# Output of a DFT surrogate for possibly hypothetical materials

When NaFe(PO4)(OH) [P-1] (at 300 K) is calculated with ML-r2SCAN+U, the median lifetime of heat-carrying phonons is 3.7 ps. We ran ML-r2SCAN+rVV10 on Al1 As1 Se7 Y2 [#137] and found that its average speed of sound is 2.5 km/s. We ran ML-r2SCAN on As2 Cu1 Zn4 [#166] and found that its E_coh is 2.3 eV per atom. We ran ML-r2SCAN on BaSr3TaAu3 [Imm2] and found that its R(633 nm) is 54 %.